Estimates, from a fitted model

Q: What is the ML-estimated total thermal conductivity of TmNiP?
A: 20.0 W/(m K).
We study Cd₀.₂₃Mg₀.₇₇CO₃, whose ML-estimated thermal conductivity k is 2.46 W/(m K).
As a reference point, Mn₃Sb₂ has an ML-estimated total thermal conductivity of 3.82 W/(m K).